According to ML-r2SCAN+U and HSE06, Li6Cu4Ni7O19 [Fmm2] has an electronic permittivity of 6.65.

At the ML-r2SCAN+rVV10 level, monoclinic Cr3SbPdPt3Se10 [C2/m, no. 12] shows a formation energy of -0.52 eV per atom.